- Ca4Zn in C2/c: ML-r2SCAN meta-GGA magnetization M 0.02 μB per atom
- La8Mg10ScZr in Cmmm: ML-r2SCAN meta-GGA magnetization M 0.00 μB per atom
- Ce2LaN3O in R-3m: ML-r²SCAN+rVV10 magnetization M 0.00 μB per atom
- TaZn2 in Cmcm: ML-r²SCAN+rVV10 magnetization M 0.00 μB per atom
- Br6Rb2Re in P1: ML-r²SCAN+U+rVV10 magnetization M 0.00 μB per atom
- BCuPt2 in Cmcm: ML-r2SCAN meta-GGA magnetization M 0.00 μB per atom
- GeN2Ti3 in P63/mmc: ML-r2SCAN meta-GGA magnetization M 0.00 μB per atom
- Al2In3S8Tl3 in Cc: ML-r²SCAN+rVV10 magnetization M 0.00 μB per atom
- Mg4AgIn2 in Cmmm: ML-r2SCAN meta-GGA magnetization M 0.00 μB per atom
- Gd3O23Y13 in P1: ML-r2SCAN meta-GGA magnetization M 0.13 μB per atom
- CuGe2Na2 in C222: ML-r2SCAN meta-GGA magnetization M 0.00 μB per atom
- IrNaO6Y2 in P21/c: ML-r2SCAN meta-GGA magnetization M 0.00 μB per atom
- Na2Th(PO4)2 in C2/c: ML-r²SCAN+U magnetization M 0.00 μB per atom
- AgGeNbO5 in C2/c: ML-r²SCAN+rVV10 magnetization M 0.00 μB per atom
- Al2CuY8 in C2/m: ML-r2SCAN meta-GGA magnetization M 0.01 μB per atom
- O5SeTi2 in R3m: ML-r²SCAN+U magnetization M 0.00 μB per atom